Properties predicted by machine learning for materials that may not exist (not simulated directly).

Cd$_{3}$(AsO$_{4}$)$_{2}$ [P2$_{1}$/c], Cl substituting for O, under the most favorable growth conditions for the defect; ML-r²SCAN with HSE06 band edges (remark: further charges may be stable); defect formation energy ΔH$_{D}$,q (q = -1, E$_{F}$ = E$_{V}$) 5.11 eV